AgSrAs (P-6m2) by ML-HSEsol -> ΔHf -0.9 eV/atom
Ga2AlB3 (P-1) by ML-DFT-r2SCAN -> ΔHf 0.0 eV/atom
Cr2ScRb3S6 (C2/m) by ML-DFT-r2SCAN -> ΔHf -1.5 eV/atom
AuCsTe (I4/m) by ML-DFT-r2SCAN -> ΔHf -0.8 eV/atom
Ca6Hf2Zn45In2Pt9 (P1) by ML-DFT-r2SCAN -> ΔHf -0.4 eV/atom
VCaO3 (Pnma) by ML-DFT-r2SCAN -> ΔHf -3.0 eV/atom
BiPdAgS3 (P212121) by ML-r²SCAN+rVV10 -> ΔHf -0.3 eV/atom
PdNiCo2 (P4/nmm) by ML-DFT-r2SCAN -> ΔHf 0.0 eV/atom
Mo6VTa5 (P3121) by ML-DFT-r2SCAN -> ΔHf -0.1 eV/atom
CoGeS4 (P31m) by ML-DFT (LDA) -> ΔHf -0.3 eV/atom
Hf3TiZn2MoPt3 (P4/mmm) by ML-DFT-r2SCAN -> ΔHf -0.7 eV/atom
Rh5Tl2O10 (P21/m) by ML-DFT-r2SCAN -> ΔHf -0.9 eV/atom